Estimates for ideal, clean interfaces

ML-estimated r²SCAN+rVV10 predicts that ZnSe2(100) on a Lu2SiO5(10-1) substrate has a work of interfacial separation of 0.6 J/m².

ML-estimated r²SCAN+rVV10 predicts that TiSi2(010) (Cmcm) on a LaRh2(110) substrate has a work of interfacial separation of 4.1 J/m².

ML-estimated r²SCAN+rVV10 predicts that Cu3Au(110) on a monoclinic MoO2(10-1) substrate has a work of interfacial separation of 1.3 J/m².

ML-estimated r²SCAN+rVV10 predicts that I4/mcm BaTe2(112) on F-43m BeTe(110) has a work of interfacial separation of 0.5 J/m².

ML-estimated r²SCAN+rVV10 predicts that P3221 SiO2(10-10) on Pnma Sr2Ge(100) has a work of interfacial separation of 2.4 J/m².

ML-estimated r²SCAN+rVV10 predicts that P-6m2 WN(0001) on I41/amd Sn(100) has a work of interfacial separation of 3.2 J/m².

ML-estimated r²SCAN+rVV10 predicts that CoSi2(111) on a TmMg(110) substrate has a work of interfacial separation of 3.3 J/m².

ML-estimated r²SCAN+rVV10 gives Sr(0001) on a SnSe(010) (Cmcm) substrate (remark: this method failed a lab check: work of separation) a work of interfacial separation of 1.1 J/m².

ML-estimated r²SCAN+rVV10 predicts that Mg(10-10) on an AuSn(10-11) substrate has a work of interfacial separation of 1.9 J/m².

ML-estimated r²SCAN+rVV10 predicts that MgCu2(111) on a Na3P(10-10) substrate (remark: this method failed a lab check: work of separation) has a work of interfacial separation of 1.4 J/m².

ML-estimated r²SCAN+rVV10 predicts that FeB-type TiB(210) covered by Na(110) (remark: this method has passed no lab check, and failed one on pairs that react) has a work of separation (WoS) of 1.2 J/m².

ML-estimated r²SCAN+rVV10 predicts that I-4 ZnGa2Se4(001) on Fm-3m CaS(100) has a work of interfacial separation of 0.8 J/m².

ML-estimated r²SCAN+rVV10 gives SrPd2(111) on a MgCu2(111) substrate a work of interfacial separation of 2.2 J/m².

ML-estimated r²SCAN+rVV10 predicts that LiO(10-10) on a MgO(100) substrate has a work of interfacial separation of 0.9 J/m².

ML-estimated r²SCAN+rVV10 predicts that Ti5Si4(001) on a LaP(100) substrate (remark: this method failed a lab check: work of separation) has a work of interfacial separation of 1.7 J/m².

ML-estimated r²SCAN+rVV10 gives CaAg(010) on an AlTi4N3(0001) substrate a work of interfacial separation of 2.2 J/m².

ML-estimated r²SCAN+rVV10 gives LaB6(111) on a Ca2SnO4(010) substrate (remark: this method failed a lab check: work of separation) a work of interfacial separation of 2 J/m².

ML-estimated r²SCAN+rVV10 gives β-W(110) on a Si2CN4(100) substrate (remark: this method failed a lab check: work of separation) a work of interfacial separation of 2.5 J/m².

ML-estimated r²SCAN+rVV10 gives PdCoO2(0001) on a Te(10-10) substrate (remark: this method failed a lab check: work of separation) a work of interfacial separation of 2.9 J/m².

ML-estimated r²SCAN+rVV10 predicts that BaNbO3(111) on a BaAg2(011) substrate has a work of interfacial separation of 1.3 J/m².

ML-estimated r²SCAN+rVV10 predicts that MnTe(0001) on a rhombohedral MoS2(0001) substrate has a work of interfacial separation of 0.2 J/m².

ML-estimated r²SCAN+rVV10 gives CoSi2(110) on a ZnSnF6(01-12) substrate (remark: this method failed a lab check: work of separation) a work of interfacial separation of 0.6 J/m².

ML-estimated r²SCAN+rVV10 predicts that BAs(110) on a K2SnCl6(110) substrate has a work of interfacial separation of 0.5 J/m².

ML-estimated r²SCAN+rVV10 gives TiC(100) on a HoHg(111) substrate a work of interfacial separation of 2.2 J/m².

ML-estimated r²SCAN+rVV10 predicts that P63/mmc AuSn(10-10) on Fm-3m Pd(110) has a work of interfacial separation of 3.3 J/m².

ML-estimated r²SCAN+rVV10 predicts that YScO3(110) on a GaF3(01-12) substrate has a work of interfacial separation of 1.8 J/m².

ML-estimated r²SCAN+rVV10 predicts that Cr2AlC(0001) on a SiO2(101) (I-42d) substrate (remark: this method failed a lab check: work of separation) has a work of interfacial separation of 2.7 J/m².

ML-estimated r²SCAN+rVV10 predicts that Ni3Si(100) on a TiSi2(010) (Fddd) substrate has a work of interfacial separation of 4.3 J/m².

ML-estimated r²SCAN+rVV10 gives Ni(100) on a BaAgP(10-10) substrate (remark: this method failed a lab check: work of separation) a work of interfacial separation of 2.2 J/m².

ML-estimated r²SCAN+rVV10 predicts that HfB2(0001) on a CoAsS(010) substrate (remark: this method failed a lab check: work of separation) has a work of interfacial separation of 3.7 J/m².

ML-estimated r²SCAN+rVV10 predicts that CoB(110) on a LaS(100) substrate has a work of interfacial separation of 2.5 J/m².

ML-estimated r²SCAN+rVV10 predicts that PtGe2(110) on a Cs2Se3(110) substrate (remark: this method failed a lab check: work of separation) has a work of interfacial separation of 0.7 J/m².